Learned estimates of DFT results for known or invented materials.

| Crystal | Method | Remark | Result |
|---|---|---|---|
| V2Ga5/diamond(001) interface | ML-r²SCAN with HSE06 band edges | this method failed a lab check | Schottky barrier Φ_n 4.16 eV |
| amorphous aluminum lanthanum gallium oxide (La/(Al+La+Ga) = 0.24, Ga/(Al+La+Ga) = 0.22) | ML-HSE06 | a learned potential made the glass | estimated bandgap energy with band tails included 5.07 eV |